ML estimates for possibly hypothetical materials (not first-principles results).

Crystal & Theory & Remark & Effective workfunction Φ_eff [eV] \\
\hline
Mo3Ru on amorphous Al2O3 with 4.5 O/nm² between them & ML-r2SCAN & a learned potential made the glass; this method failed a lab check & 4.62 \\
crystalline W3ScN4/a-ZrO2 & ML-r2SCAN & a learned potential made the glass; this method failed a lab check & 3.77 \\
crystalline MoCdC2/a-ZrO2, with 2 O/nm² at the interface & ML-r2SCAN & a learned potential made the glass; this method failed a lab check & 3.95 \\
Sn3Pb/a-HfSiO4 & ML-r2SCAN & a learned potential made the glass; this method failed a lab check & 4.38 \\
crystalline Mg3Ta on amorphous HfO2 with 7 O/nm² between them & ML-r2SCAN & a learned potential made the glass; this method failed a lab check & 3.36 \\
LaZr/a-SiO2 & ML-r2SCAN & a learned potential made the glass; this method failed a lab check & 3.15 \\
Ni3Co/a-HfSiO4, with 2 O/nm² at the interface & ML-r2SCAN & a learned potential made the glass; this method failed a lab check & 4.95 \\
MoZr/a-HfO2, with 7 O/nm² at the interface & ML-r2SCAN & a learned potential made the glass; this method failed a lab check & 3.64 \\
In3Ca/a-Al2O3 & ML-r2SCAN & a learned potential made the glass; this method failed a lab check & 3.44 \\
crystalline V3Ru/a-HfO2, with 2 O/nm² at the interface & ML-r2SCAN & a learned potential made the glass; this method failed a lab check & 3.94 \\
largely disordered Ni3Al on amorphous Al2O3 & ML-r2SCAN & a learned potential made the glass; this method failed a lab check & 4.44 \\
InTa/a-Al2O3 & ML-r2SCAN & a learned potential made the glass; this method failed a lab check & 4.15 \\
GaCo on amorphous HfO2 & ML-r2SCAN & a learned potential made the glass; this method failed a lab check & 3.96 \\
PbSi3/a-SiO2 & ML-r2SCAN & a learned potential made the glass; this method failed a lab check & 4.06 \\
BaNi on amorphous HfO2 & ML-r2SCAN & a learned potential made the glass; this method failed a lab check & 3.30 \\
crystalline HfVN2/a-HfSiO4 & ML-r2SCAN & a learned potential made the glass; this method failed a lab check & 3.78 \\